ML-r2SCAN+rVV10 gives 2L-LiNH3I (remark: this method failed a lab check) a reversible work of separation per unit interface area of 0.272 J m⁻².
ML-r2SCAN+rVV10 gives bilayer VCoTe2 (remark: this method failed a lab check) a reversible work of separation per unit interface area of 0.370 J m⁻².
ML-r2SCAN+rVV10 predicts that 2L-VHS (remark: this method failed a lab check) has a reversible work of separation per unit interface area of 0.422 J m⁻².
ML-r2SCAN+rVV10 predicts that bilayer NaW2O2Br6 (remark: this method failed a lab check) has a reversible work of separation per unit interface area of 0.242 J m⁻².
ML-r2SCAN+rVV10 predicts that 2L-Nb3SnTe6 (remark: this method failed a lab check) has a reversible work of separation per unit interface area of 0.376 J m⁻².
ML-r2SCAN+rVV10 gives bilayer TaVTe3 (remark: this method failed a lab check) a reversible work of separation per unit interface area of 0.333 J m⁻².
ML-r2SCAN+rVV10 gives 2L-Cu2S5 (remark: this method failed a lab check) a reversible work of separation per unit interface area of 0.432 J m⁻².
ML-r2SCAN+rVV10 gives 2L-SnPS3 (remark: this method failed a lab check) a reversible work of separation per unit interface area of 0.241 J m⁻².
ML-r2SCAN+rVV10 predicts that bilayer Cl (remark: this method failed a lab check) has a reversible work of separation per unit interface area of 0.248 J m⁻².
ML-r2SCAN+rVV10 gives 2L-CdTe (remark: this method failed a lab check) a reversible work of separation per unit interface area of 0.273 J m⁻².
ML-r2SCAN+rVV10 predicts that 2L-ZnAl2S4 (remark: this method failed a lab check) has a reversible work of separation per unit interface area of 0.449 J m⁻².
ML-r2SCAN+rVV10 predicts that 2L-NaTaCl6 (remark: this method failed a lab check) has a reversible work of separation per unit interface area of 0.217 J m⁻².
ML-r2SCAN+rVV10 predicts that bilayer MnO (remark: this method failed a lab check) has a reversible work of separation per unit interface area of 0.434 J m⁻².
ML-r2SCAN+rVV10 predicts that 2L-PbCr2Te4 (remark: this method failed a lab check) has a reversible work of separation per unit interface area of 0.395 J m⁻².
ML-r2SCAN+rVV10 gives 2L-Cr(OH)2 (remark: this method failed a lab check) a reversible work of separation per unit interface area of 0.701 J m⁻².
ML-r2SCAN+rVV10 predicts that 2L-VRuTe4 (remark: this method failed a lab check) has a reversible work of separation per unit interface area of 0.383 J m⁻².
ML-r2SCAN+rVV10 predicts that bilayer Nb2MnS6 (remark: this method failed a lab check) has a reversible work of separation per unit interface area of 0.343 J m⁻².
ML-r2SCAN+rVV10 predicts that 2L-Nb2CuSe4 (remark: this method failed a lab check) has a reversible work of separation per unit interface area of 0.402 J m⁻².
ML-r2SCAN+rVV10 gives 2L-AgW2O2Br6 (remark: this method failed a lab check) a reversible work of separation per unit interface area of 0.252 J m⁻².
ML-r2SCAN+rVV10 gives 2L-FeOBr (remark: this method failed a lab check) a reversible work of separation per unit interface area of 0.232 J m⁻².
ML-r2SCAN+rVV10 predicts that bilayer TaRuTe4 (remark: this method failed a lab check) has a reversible work of separation per unit interface area of 0.365 J m⁻².
ML-r2SCAN+rVV10 gives bilayer SnP2S6 (remark: this method failed a lab check) a reversible work of separation per unit interface area of 0.245 J m⁻².
ML-r2SCAN+rVV10 predicts that bilayer CoNiS4 (remark: this method failed a lab check) has a reversible work of separation per unit interface area of 0.791 J m⁻².
ML-r2SCAN+rVV10 gives 2L-SrTeSe3 (remark: this method failed a lab check) a reversible work of separation per unit interface area of 0.327 J m⁻².